Machine-learning estimates, not calculations

α-quartz silicon dioxide in P3<sub>2</sub>21, no. 154, S-P pair (S<sub>O</sub>–P<sub>O</sub>); surrogate HSE06; pairing energy for E<sub>F</sub> at midgap (isolated defects minus complex) 0.56 eV
β-silicon nitride, Zn-As pair (Zn<sub>Si</sub>–As<sub>N</sub>); surrogate HSE06; pairing energy for As<sub>N</sub>[0] + Zn<sub>Si</sub>[-1] -> (As<sub>N</sub>-Zn<sub>Si</sub>)[-1] (isolated defects minus complex) 1.85 eV